tetragonal MgSiN2 (magnesium silicon nitride) in I-42d was studied in ML-r2SCAN meta-GGA (remark: without LO-TO splitting), where its highest zone-center phonon frequency equals 904 cm⁻¹.